Estimates, from a fitted model

# ML-estimated band gap [electronvolts]; ML-estimated enthalpy of formation [eV atom⁻¹]
PrLu0.9Tb0.1O3 is 5.26, -3.81
Al0.67Te1.98S0.02 is 1.07, -0.39
Ga0.4In0.6GeTe is 0.70, -0.27
SiAgB5O11F is 2.96, -2.48
NaY(W2S5)2 is 0.86, -1.05
Pr0.31Dy0.69VS4 is 1.48, -1.43
Fe0.62Co0.38As2 is 0.19, -0.27
Li0.92Na0.08GaGeO4 is 5.39, -2.20
zinc metaborate (ZnB2O4) is 6.36, -2.52
Ga1.9Cu0.2S2.8 is 2.57, -0.92
Ba3La3Ni0.7Cu5.3O14 is 1.66, -2.26
Y2MnO4 is 3.77, -3.40
Ga1.64Cu0.36S2.65 is 2.56, -0.88
CuSbPbS1.9Se1.1 is 1.06, -0.37
Ni5Se4I2O12 is 2.99, -0.99
ZnSc2S1.2Se2.8 [Fd-3m] is 1.55, -1.67
ZrFeSe3 is 0.66, -1.05
La0.9Y0.1H3 is 2.02, -0.61
Na0.93Ag1.07CoSnS4 is 1.64, -0.60
CsSbPbS3 is 1.83, -0.70
Te6In5 is 0.36, -0.40
HoNb0.06Ta0.94O4 is 4.92, -3.56
RbH3C2S3 is 3.87, -0.26
iridium(III) iodide (IrI3) is 1.47, -0.22